At the ML model of a calculation of effective masses (r²SCAN on HSE06's structure, without spin-orbit coupling) level, HoNbO4 (space group P2/c) shows a mean hole effective mass mh* of 2.21 m_0. At the ML-r²SCAN+rVV10 level, a cubic NbFeSb(110)/V3Se2(10-11) (R32) stack (remark: this method failed a lab check) shows a work of separation of 2.10 J m-2. According to ML-r²SCAN+rVV10 with HSE06 band edges, a cubic CsBr(110)/monoclinic PbTi3O7(100) junction has a valence band offset Ev(CsBr) − Ev(PbTi3O7) of -0.45 eV. According to ML-r²SCAN with HSE06 band edges, a Ni-site vacancy in NiTi2O2(PO4)2 (space group #14) (under the most favorable growth conditions for the defect) (remark: further charges may be stable) has a defect formation energy E^f for a mid-gap Fermi level of 1.90 eV. At the ML-HSE06 + SOC level, Cd0.3125Mg0.6875Se/CdS0.5625Se0.4375 on MgS0.3125Se0.6875(001) (remark: this method failed a lab check) shows a valence band offset Ev(Cd0.3125Mg0.6875Se) − Ev(CdS0.5625Se0.4375) of -0.23 eV. According to ML-r2SCAN meta-GGA, Zr2Si in contact with BeTe(110) has an interface energy of 0.67 J m-2. At the ML-HSE06 hybrid DFT level, Sr24Hf3SiO32 (space group Pm-3m) shows an estimated band gap of 4.21 eV. According to ML-r²SCAN+rVV10, double-layer HgCr (remark: this method failed a lab check) has a work of separation of 0.419 J m-2. According to ML-r²SCAN+rVV10 with HSE06 band edges, the RuAl(110)/orthorhombic perovskite-type CaZrO3(001) interface has an electron injection barrier of 1.88 eV. According to ML-r²SCAN+rVV10, the (001) surface of Bi5O7F (space group P-1) has a surface formation energy of 0.34 J m-2. According to ML-r2SCAN meta-GGA, a dilute Hf solute in Rh (space group Fm-3m) has a solution energy referenced to the solute's elemental chemical potential of -2.62 eV. At the ML-HSE06 hybrid DFT level, Tb4Co3IrSe9S3 (space group P-4) (remark: 4f levels left out) shows an estimated band gap of 1.02 eV.